Estimates from a network trained on simulations.

MgGaCrO<sub>4</sub> in P4<sub>1</sub>22 by ML-r2SCAN+U → ΔH<sub>f</sub> -2.56 eV atom⁻¹
Mg<sub>8</sub>CuAu<sub>2</sub> in P-62m by ML-r²SCAN → compression modulus 61 GPa
La<sub>2</sub>Rh<sub>7</sub> in P6<sub>3</sub>/mmc by ML-r²SCAN → shear modulus G 55 GPa
interface of Ga<sub>0.3125</sub>In<sub>0.6875</sub>As with In<sub>0.375</sub>Al<sub>0.625</sub>As<sub>0.5625</sub>Sb<sub>0.4375</sub> on a (001) InP substrate by ML-HSE06 + spin-orbit coupling (remark: this method failed a lab check) → valence band offset ΔE<sub>v</sub> (positive if lower in In<sub>0.375</sub>Al<sub>0.625</sub>As<sub>0.5625</sub>Sb<sub>0.4375</sub>) -0.18 eV
melt-quenched amorphous Si<sub>0.54</sub>Y<sub>0.33</sub>Ca<sub>0.13</sub>O<sub>1.705</sub> by ML-r²SCAN (remark: a learned potential made the glass) → predicted electronic gap counting tail states 4.62 eV
Co<sub>2</sub>FeAl(110) on an In<sub>2</sub>Si<sub>2</sub>O<sub>7</sub>(110) substrate by ML-r2SCAN+rVV10 (remark: this method failed a lab check) → work per unit area to separate the interface into two free surfaces 1.69 J/m2
melt-quenched amorphous Zr<sub>0.58</sub>Al<sub>0.27</sub>Si<sub>0.15</sub>O<sub>1.865</sub> by ML-r2SCAN with HSE06's shift (remark: a learned potential made the glass; this method failed a lab check) → predicted Tauc optical gap 5.36 eV
Zr<sub>6</sub>RhP<sub>2</sub> in P-62m by ML-r²SCAN → plasma energy 3.26 eV
Ba2Mg(BO3)2 in C2/m, (31-1) surface, from the bulk band edges by ML-HSE → ionization potential (IP) 5.83 eV
Ra<sub>3</sub>CaSi<sub>7</sub>P<sub>8</sub>(001) slab in C2/c by ML-r²SCAN → ionization potential (IP) 3.92 eV
melt-quenched amorphous B<sub>0.49</sub>Hf<sub>0.4</sub>Mg<sub>0.11</sub>O<sub>1.645</sub> by ML-r2SCAN with HSE06's shift (remark: a learned potential made the glass; this method failed a lab check) → predicted Tauc optical gap 6.06 eV
BrF<sub>5</sub> in P2<sub>1</sub>/c by ML-r2SCAN+rVV10 → predicted electronic band gap 4.27 eV
LaTa7O19 in R3m, temperature: 300 by ML-r²SCAN → κ<sub>L</sub> (avg., isotopically pure, 300 K, r2SCAN-BTE) 1.85 W m⁻¹ K⁻¹
Cu3Au(111) on ZnTiO3(0001) (ilmenite structure) by ML-r2SCAN+rVV10 (remark: this method failed a lab check) → reversible work per unit area to separate the interface into two free surfaces 1.08 J/m2
V<sub>7</sub>Si(213) slab in I4/mmm by ML-r2SCAN+rVV10 → surface energy 2.94 J/m2
Fm-3m Rb2Se(111) on Pnma LaYO3(110) by ML-r2SCAN+rVV10 with HSE06 band edges → valence band offset ΔE<sub>v</sub> (positive if lower in LaYO<sub>3</sub>) 1.14 eV
HgAl<sub>3</sub>SiP<sub>5</sub> in P2<sub>1</sub> by ML-r²SCAN → electronic dielectric permittivity ε<sub>el</sub> (r2SCAN meta-GGA) 8.8
MoI3 in Pmmn, (001) surface by ML-r2SCAN+rVV10 → surface energy 0.12 J/m2
Co<sub>23</sub>P<sub>6</sub> in Fm-3m by ML-GGA-PBEsol → intrinsic resistivity at 300 K 70 μΩ cm
melt-quenched amorphous Ta<sub>0.67</sub>Hf<sub>0.21</sub>Te<sub>0.12</sub>O<sub>2.335</sub> by ML-r²SCAN (remark: a learned potential made the glass) → low-frequency dielectric constant 18.3
Ba3La12MnTe21S in P-1 by ML-HSE → predicted electronic band gap 1.57 eV
interface of NaNbO<sub>3</sub> with Ag<sub>0.5</sub>K<sub>0.5</sub>SbO<sub>3</sub> on a (001) Ca<sub>0.5</sub>Pb<sub>0.5</sub>Zr<sub>0.5</sub>Hf<sub>0.5</sub>O<sub>3</sub> substrate by an ML model of a dielectric-dependent hybrid + spin-orbit coupling (remark: this method failed a lab check) → valence band offset ΔE<sub>v</sub> (positive if lower in K<sub>0.5</sub>Ag<sub>0.5</sub>SbO<sub>3</sub>) -0.26 eV
SrAgAs<sub>3</sub>O<sub>9</sub> in P-1 by ML-r²SCAN → average electron effective mass 0.45 m₀
nickel containing dissolved sulfur at 450 kelvin by ML-r²SCAN → free energy of grain boundary segregation -1.27 eV